Predictions of a model fitted to DFT for materials that may not exist (not simulated directly)

We ran ML-r2SCAN+rVV10 with HSE06 band edges on the Fm-3m Li2Se(111)/P42/nmc HfO2(100) heterojunction, fit 2 and found that its ΔEv (film relative to the substrate) is 2.0 eV.

We ran ML-r2SCAN+rVV10 with HSE06 band edges on R-3m RbHoS2(0001) on Pm-3m KHgF3(100), fit 4 (remark: 4f levels left out) and found that its ΔEv (film relative to the substrate) is 1.3 eV.

When the R-3 Ba2BiSbO6(01-12)/Pm-3m BaSnO3(110) heterojunction is calculated with ML-r2SCAN+rVV10 with HSE06 band edges, the ΔEv (film relative to the substrate) is 2.2 eV.

When the Fm-3m NaF(100)/R-3c Al2O3(01-12) heterojunction is calculated with ML-r2SCAN+rVV10 with HSE06 band edges, the ΔEv (film relative to the substrate) is -3.0 eV.